Machine-learning estimates, not calculations

We ran estimated r2SCAN+rVV10 on LaOS (110) (Cmce) on a GeTe (11-20) (R3m) substrate and found that its work of separation (WoS) is 0.7 J/m^2. When Co(0001) on CaCO3(10−14) (calcite structure) is calculated with estimated r2SCAN+rVV10 (remark: this method failed a lab check: a work of adhesion's change between two substrates), the interfacial cleavage energy is 0.72 J/m^2. When P-6m2 MoC(11-20) on Cmcm BaPdS2(110) is calculated with estimated r2SCAN+rVV10 (remark: this method failed a lab check: work of separation), the work of separation (WoS) is 1.7 J/m^2. We ran estimated r2SCAN+rVV10 on BaMoO3 (110) (Pm-3m) on a Pd2B (101) (Pnnm) substrate and found that its work of separation (WoS) is 1.11 J/m^2.